Machine-learning estimates, not calculations

I4/mmm Pt2Si(112) on P4/nmm LaCuOSe(100)
functional: ML-estimated r²SCAN+rVV10
remark: this method failed a lab check: work of separation
interfacial work of separation: 1.16 J m-2

I41/amd BaCu2O2(001) on Pm-3m SrZrO3(100)
functional: ML-estimated r²SCAN+rVV10
interfacial work of separation: 2.36 J m-2

K2PtCl4(001)/ferroelectric orthorhombic HfO2(100) interface
functional: ML-estimated r²SCAN+rVV10
interfacial work of separation: 0.28 J m-2

tetragonal FeNi (101) on a cubic NbO (100) substrate
functional: ML-estimated r²SCAN+rVV10
interfacial work of separation: 3.87 J m-2